# Surrogate-model predictions for known or invented materials

* ordered W0.5Mo1.5N3(10-14) surface (space group R3, No. 146): an ML model of the study of adsorption in HSE06+D4 (starting from r2SCAN's structures) E_ads(H) from HSE06+D4 -1.3 eV
* Ge7Sn channel with a Hf0.8Ti0.2O2 dielectric: ML-r2SCAN with hybrid band edges (remark: a learned potential made the glass; this method failed a lab check) CBO (barrier for electrons) 2.5 eV